Machine-learning estimates, not calculations

Calculations on cubic ScPd3(110) on tetragonal InGaSb2(100) [zincblende (110)] with surrogate r2SCAN+rVV10 (remark: this method failed a lab check: work of separation) yield a work of separation of 2.3 J/m².